Properties predicted by machine learning for known or invented materials (not simulated directly):

We ran ML-r2SCAN meta-GGA on CuAgIn in F-43m, No. 216 and found that its average sound velocity is 1.75 km/s.

When hydrogen sulfide in Pbcm, No. 57 is calculated with ML-r2SCAN meta-GGA, the average sound velocity is 2.07 km/s.

We ran ML-r2SCAN meta-GGA on CaIr4As2 in P4_2/mnm, No. 136 and found that its average sound velocity is 2.65 km/s.

When CuIr8Pt8Rh3 in Pmc2_1, No. 26 is calculated with ML-r2SCAN meta-GGA, the average sound velocity is 2.82 km/s.

We ran ML-r2SCAN meta-GGA on LiInSnAs in Cm, No. 8 and found that its average sound velocity is 2.35 km/s.

When Ba2CaSn2Sb4 in C2/m, No. 12 is calculated with ML-r²SCAN+rVV10, the average sound velocity is 1.75 km/s.

When MnPdRhS4 in R-3, No. 148 is calculated with ML-r2SCAN meta-GGA, the average sound velocity is 2.78 km/s.

We ran ML-r2SCAN meta-GGA on MgZrAg2 in P4/mmm, No. 123 and found that its average sound velocity is 2.48 km/s.

We ran ML-r2SCAN meta-GGA on Fe3AlSi2 in P6/mmm, No. 191 and found that its average sound velocity is 4.87 km/s.

When Cu7Bi3Pd7Au3 in C2/m, No. 12 is calculated with ML-r2SCAN meta-GGA, the average sound velocity is 1.67 km/s.

We ran ML-r2SCAN meta-GGA on Ba3Al2O6 in I4/mmm, No. 139 and found that its average sound velocity is 3.44 km/s.

When Pd6PtCu5 in P2/m, No. 10 is calculated with ML-r2SCAN meta-GGA, the average sound velocity is 2.34 km/s.